Properties predicted by machine learning for known or invented materials (not first-principles results):

crystal, space group, case, functional, median free path (heat carriers) [nm]
NiCoAlO4, Imma, at T = 300 K, ML-r2SCAN+U, 210